Machine-learning estimates, not calculations

We ran ML-r2SCAN+rVV10 on calcium sulfate (001) [Cmcm] covered by zirconium dihydride (101) [I4/mmm] (remark: this method failed a lab check: work of separation) and found that its work of separation is 0.4 J/m². We ran ML-r2SCAN+rVV10 on Co2MnSn(100) [Fm-3m] covered by NbIr3(110) [Pm-3m] and found that its work of separation is 5.2 J/m². We ran ML-r2SCAN+rVV10 on LaMg2(100) [Fd-3m] covered by lanthanum(111) [Fm-3m] and found that its work of separation is 1.7 J/m². We ran ML-r2SCAN+rVV10 on Ga(010) on CaZrO3(001) (orthorhombic perovskite structure) (remark: this method failed a lab check: a work of adhesion's change between two substrates) and found that its work of separation is 1 J/m². We ran ML-r2SCAN+rVV10 on Pnma Sb2Se3(101) on R-3m RbNdSe2(10-11) and found that its work of separation is 0.5 J/m². We ran ML-r2SCAN+rVV10 on hexaindium heptasulfide (001) [P2_1/m] covered by Ba4Sb2O(101) [I4/mmm] and found that its work of separation is 0.9 J/m². We ran ML-r2SCAN+rVV10 on silver molybdate (110) [Fd-3m] covered by zinc(0001) [P6_3/mmc] (remark: this method failed a lab check: work of separation) and found that its work of separation is 1.1 J/m². We ran ML-r2SCAN+rVV10 on Imm2 Cu2GeTe3(010) on P-3m1 Ag2BaS2(10-11) (remark: this method failed a lab check: work of separation) and found that its work of separation is 0.4 J/m².